Estimated by a model fitted to DFT

ZrO2 (P42/nmc), Ti substituting Zr and migrating via a Zr vacancy, q = -4, tetragonal / estimated HSE06 / energy barrier for diffusion (excluding formation) 2.96 eV
HfO2 (Pca21), interstitial Ru diffusion, polar orthorhombic, charge 0 / ML-r2SCAN / energy barrier for diffusion (excluding formation) 1.9 eV
zinc-blende CdTe, interstitial Sn atoms [+2] / ML-predicted HSE06 / diffusion barrier 0.89 eV
GaN (P63mc), F_i in charge state +1, wurtzite / ML-estimated r2SCAN / migration barrier 1.71 eV